Estimates for ideal, clean interfaces

At the ML-estimated r2SCAN+rVV10 level, TiSi(110) on Au(100) shows a W_sep of 2.7 J/m^2.

According to ML-estimated r2SCAN+rVV10, P-4m2 InGaAs2(100) [zincblende (110)] on I4/mmm Bi2O2Se(103) has a W_sep of 0.8 J/m^2.